{"compound": "BaCdMoS4", "space_group": "P21", "method": "ML-DFT-r2SCAN", "predicted VBM–CBM gap [eV]": 0.69}
{"compound": "amorphous Si24Y14.1O47.7N14.2", "method": "an ML model of a learned potential", "ρ_mass [g/cm^3]": 3.63}
{"compound": "amorphous Hf53Y47 oxynitride with 50% N", "method": "ML-r2SCAN+rVV10", "remark": "a learned potential made the glass", "mass density ρm [g/cm^3]": 7.60}
{"compound": "Bi(0001) on Al-ended LiAlO2(101) (γ-LiAlO2 structure)", "method": "ML-r2SCAN+rVV10 with HSE06 band edges", "Ec − EF at the interface [eV]": 3.04}